A fitted model's guesses for possibly hypothetical materials:

[ML-r2SCAN+rVV10] amorphous Mg7Te4Se89 (remark: a learned potential made the glass): density = 4.23 g cm⁻³
[ML-r2SCAN meta-GGA] amorphous Co0.56Ti0.26Sr0.18 alloy (remark: a learned potential made the glass): density = 5.66 g cm⁻³
[ML-r2SCAN+rVV10] amorphous Sb20Se58S22 (remark: a learned potential made the glass): density = 4.34 g cm⁻³
[ML-r2SCAN+rVV10] amorphous Si30Se37Te33 (remark: a learned potential made the glass): density = 3.86 g cm⁻³
[ML-r2SCAN+rVV10] a-Ge0.32Sb0.32Te0.36 (remark: a learned potential made the glass): density = 5.74 g cm⁻³
[ML-r2SCAN meta-GGA] amorphous Cu0.83Zr0.17 alloy (remark: a learned potential made the glass): density = 8.38 g cm⁻³
[ML-r2SCAN+rVV10] a-Sn0.43Mg0.32Hf0.22In0.03O1.665 (remark: a learned potential made the glass): density = 6.52 g cm⁻³
[ML-r2SCAN+rVV10] a-Ge0.21Sb0.25Se0.54 (remark: a learned potential made the glass): density = 4.97 g cm⁻³
[ML-r2SCAN+rVV10] a-Ta0.49Hf0.31Pb0.2O2.045 (remark: a learned potential made the glass): density = 8.35 g cm⁻³
[ML-r2SCAN+rVV10] amorphous Cr67Zr33 oxide (remark: a learned potential made the glass): density = 4.43 g cm⁻³
[ML-r2SCAN+rVV10] amorphous B48Si30Sr22 oxynitride with 14% N (remark: a learned potential made the glass): density = 2.84 g cm⁻³
[ML-r2SCAN+rVV10] a-Sn0.35Ti0.24Li0.23Mg0.18O1.475 (remark: a learned potential made the glass): density = 4.76 g cm⁻³
[ML-r2SCAN meta-GGA] a-Nb0.14B0.86 (remark: a learned potential made the glass): density = 5.54 g cm⁻³
[ML-r2SCAN meta-GGA] amorphous Ca0.67Ta0.09B0.24 alloy (remark: a learned potential made the glass): density = 2.41 g cm⁻³
[ML-r2SCAN+rVV10] amorphous Sb37Ge15Se48 (remark: a learned potential made the glass): density = 5.19 g cm⁻³
[ML-r2SCAN meta-GGA] amorphous Zr0.66W0.16Cu0.06Si0.12 alloy (remark: a learned potential made the glass): density = 7.98 g cm⁻³
[ML-r2SCAN+rVV10] a-P0.14Te0.86 (remark: a learned potential made the glass): density = 5.45 g cm⁻³
[ML-r2SCAN+rVV10] amorphous Si78B12Al10 oxynitride with 50% N (remark: a learned potential made the glass): density = 2.67 g cm⁻³
[ML-r2SCAN+rVV10] amorphous Co65Al33P2 oxide (remark: a learned potential made the glass): density = 4.61 g cm⁻³
[ML-r2SCAN+rVV10] a-Ag0.12Al0.06Ge0.82 (remark: a learned potential made the glass): density = 5.74 g cm⁻³
[ML-r2SCAN+rVV10] a-Co0.09Te0.42S0.49 (remark: a learned potential made the glass): density = 4.27 g cm⁻³
[ML-r2SCAN meta-GGA] amorphous Y0.72La0.24C0.04 alloy (remark: a learned potential made the glass): density = 4.97 g cm⁻³
[ML-r2SCAN+rVV10] a-Ge0.25Te0.29S0.46 (remark: a learned potential made the glass): density = 3.78 g cm⁻³
[ML-r2SCAN meta-GGA] a-Fe0.54Ti0.15B0.17Se0.14 (remark: a learned potential made the glass): density = 6.42 g cm⁻³
[ML-r2SCAN+rVV10] amorphous Sb46Si19Se29Te6 (remark: a learned potential made the glass): density = 4.91 g cm⁻³
[ML-r2SCAN+rVV10] amorphous W91Nb9 oxide (remark: a learned potential made the glass): density = 5.21 g cm⁻³
[ML-r2SCAN+rVV10] amorphous Bi80Al13Zn7 oxide (remark: a learned potential made the glass): density = 7.83 g cm⁻³
[ML-r2SCAN+rVV10] amorphous Te53Nb25C22 oxide (remark: a learned potential made the glass): density = 4.88 g cm⁻³
[ML-r2SCAN+rVV10] a-SiWCaOxNy (Si:W:Ca = 74:13:13, O:N = 83:17) (remark: a learned potential made the glass): density = 3.26 g cm⁻³
[ML-r2SCAN meta-GGA] amorphous Co0.78Mo0.08W0.06Si0.08 alloy (remark: a learned potential made the glass): density = 9.63 g cm⁻³
[ML-r2SCAN+rVV10] amorphous Fe89Mg11 oxynitride with 50% N (remark: a learned potential made the glass): density = 5.08 g cm⁻³
[ML-r2SCAN+rVV10] a-Sb0.43Te0.3Se0.27 (remark: a learned potential made the glass): density = 5.61 g cm⁻³